# ML estimates for possibly hypothetical materials

The (102) surface plane of monoclinic TaVInGeRh4 (space group P21/m) was studied in ML-RPBE, where its CO adsorption energy using the revised PBE functional of Hammer, Hansen and Nørskov equals -1.45 eV.
Within an ML model of the study of adsorption in HSE06 (starting from r2SCAN's structures), the (210) surface plane of monoclinic SnRh4Sb (space group P21/m) is found to have a HSE06 adsorption energy of O of 0.90 eV.
Within ML-r2SCAN, the (01-11) surface plane of trigonal InPt5Gd (space group P3m1) is found to have an adsorption energy E_ads of H at the r2SCAN level of -0.75 eV.
Within ML-BEEF-vdW, on RPBE's structures, the (0001) surface plane of rhombohedral yttrium monosilicide (space group R-3m) is found to have an E_ads of OH (BEEF-vdW) of -2.30 eV.